## Ce<sub>3</sub>O<sub>8</sub>Sn in #121
ML-r²SCAN results
hole effective mass along c: 4 m_0

## Rb2HPO3 in Pnma
ML-r²SCAN results
hole effective mass along c: 9 m_0

## ClMnO<sub>8</sub>Y<sub>2</sub> in #119
ML-r2SCAN+U results
hole effective mass along c: 7 m_0

## CaF<sub>6</sub>Sr<sub>2</sub> in #71
ML-r²SCAN results
hole effective mass along c: 5 m_0

## Cl<sub>3</sub>Cs in #62
ML-r2SCAN+rVV10 results
hole effective mass along c: 6 m_0

## AsOCl3 in Pnma
ML-r2SCAN+rVV10 results
hole effective mass along c: 12 m_0

## Mg<sub>2</sub>Sb<sub>2</sub>Te<sub>5</sub> in #164
ML-r²SCAN results
hole effective mass along c: 0.6 m_0

## F<sub>5</sub>MnSc in #14
ML-r2SCAN+U results
hole effective mass along c: 11 m_0

## Ag<sub>2</sub>O<sub>4</sub>Os in #189
ML-r²SCAN results
hole effective mass along c: 2.9 m_0

## BiCrLa<sub>2</sub>O<sub>6</sub> in #146
ML-r2SCAN+U results
hole effective mass along c: 4 m_0

## LiNaO<sub>4</sub>S in #61
ML-r²SCAN results
hole effective mass along c: 12 m_0

## Pb<sub>4</sub>S<sub>17</sub>Sn<sub>5</sub>Sr<sub>2</sub> in #2
ML-r²SCAN results
hole effective mass along c: 2.1 m_0

## Au<sub>2</sub>BiCs<sub>4</sub>P in #38
ML-r2SCAN+rVV10 results
hole effective mass along c: 2.0 m_0

## C<sub>5</sub>H<sub>5</sub>CdIN<sub>6</sub>O in #14
ML-r²SCAN results
hole effective mass along c: 4 m_0

## Cs<sub>3</sub>H<sub>2</sub>Sb in #62
ML-r²SCAN results
hole effective mass along c: 5 m_0

## F<sub>3</sub>Y in #129
ML-r²SCAN results
hole effective mass along c: 5 m_0